Surrogate-model predictions

wurtzite AlN, As atom occupying a N site next to a Be_Al substitution; surrogate HSE06; complex binding energy for total charge 0 1.66 eV
HfO2 in Pca21, complex of a H atom at an interstitial site and a Na interstitial; ML-estimated HSE06; binding energy (positive if they attract) (Fermi level at the host's own trapped hole's level) -0.08 eV
monoclinic ZrO2, P_Zr-Co_i complex; ML-predicted HSE06; binding energy associated with P_Zr(+1) + Co_i(+3) → P_Zr–Co_i(+4) 0.58 eV
α-quartz SiO2 in P3221, Ag on Si's site next to interstitial O; estimated HSE06; equilibrium binding energy at the valence band's top 1.73 eV
4H-SiC, Sc_Si-N_i pair; estimated HSE06; defect-pair binding energy for Sc_Si(-1) + N_i(+1) → Sc_Si–N_i(0) 1.2 eV
zinc-blende GaAs in F-43m, Zn on Ga's site next to interstitial K; estimated HSE06; charge-conserving binding energy for Zn_Ga(-1) + K_i(+1) → Zn_Ga–K_i(0) 0.42 eV
Hf0.5Zr0.5O2 in hafnia's polar orthorhombic form, with Hf and Zr in alternate (001) planes, 1NN complex of an interstitial Mn atom with a vacancy on the O sublattice; ML-predicted HSE06; binding energy associated with v_O(-2) + Mn_i(-1) → v_O–Mn_i(-3) 1.08 eV
bixbyite In2O3, first-neighbour pair formed by the C_i defect and the Cl-on-O substitution; ML-predicted HSE06; complex binding energy, Cl_O(+1) + C_i(+2) → Cl_O–C_i(+3) -0.87 eV